Estimated by a model fitted to DFT

{"formula": "hexagonal Ni3N(11-21) with a fcc Ag(100) overlayer", "xc": "surrogate r2SCAN+rVV10", "work of separation [J m⁻²]": 2.56}
{"formula": "tetragonal FeNi(001) with a fcc Rh(100) overlayer", "xc": "surrogate r2SCAN+rVV10", "work of separation [J m⁻²]": 5.57}
{"formula": "α-Ga(001) with a cubic HoTl(111) overlayer", "xc": "surrogate r2SCAN+rVV10", "work of separation [J m⁻²]": 2.08}
{"formula": "cubic LuPd(110) with a cubic Ir3Ge7(110) overlayer", "xc": "surrogate r2SCAN+rVV10", "work of separation [J m⁻²]": 3.02}